A machine-learned model estimated all of the following values to approximate the stated functional; they are not calculations or measurements. Some random noise has been added.

The entry for a strontium substitutional on beryllium adjacent to a silver substitutional on beryllium in wurtzite BeO records the ML-predicted HSE06 hybrid DFT binding energy (positive if they attract) (between neutral defects) as 0.69 eV.
Entry for the defect in α-Ge made by adding the Na interstitial to a cluster of two N substituted next to a vacancy: ML-predicted HSE06 hybrid DFT capture energy (drop in energy on adding one neutral interstitial to the neutral cluster) = 3.5 eV.
For the segregation energy (dopant energy at the best interface site minus that inside the semiconductor) of the YSi/SiGe(100) interface with the Ti_i defect (remark: an idealized interface), ML-predicted r2SCAN meta-GGA yields about -1.9 eV.
Going by ML-predicted r2SCAN+rVV10, the relaxed work of separation (cost per unit area of detaching the film, with the impurity on the more favourable face) for an overlayer of Sn(100) on MoO2(-101) with 1.0e15 atoms/cm² of Mn at the buried interface (remark: this method has passed no lab check, and failed one on pairs that react) should be about 1.5 J m-2.
The ML-predicted r2SCAN meta-GGA result for the interface segregation energy of a substitutional Bi atom at the boundary between Si(100) and a film of a-Lu0.8Ti0.2O1.6 (remark: an idealized interface; a learned potential made the glass) is -0.1 eV.
The ML-predicted r2SCAN meta-GGA segregation energy for interstitial Ru at the Si(100) face beneath a layer of a-SiO1.22N0.52 (remark: an idealized interface; a learned potential made the glass) is -0.6 eV.
Within ML-predicted HSE06 hybrid DFT, the binding energy of the complex (> 0 is attractive) for neutral pair from neutral constituents for Al at an interstitial site complexed with F at an interstitial site in cubic BAs (F-43m) comes to about 1.5 eV.
ML-predicted HSE06 hybrid DFT E_b (energy released on pairing) for neutral defects for the (Co_Be + As_Be) complex in wurtzite beryllia: 2.93 eV.
The ML-predicted HSE06 hybrid DFT number for the binding energy of the complex (positive = bound) for neutral defects of C on In's site next to interstitial W in zinc-blende InP (F-43m) is 4.1 eV.
